Task: estimate the ML-r²SCAN result for MnCd3O5 (P21/c).
Answer: magnetization 0.008 T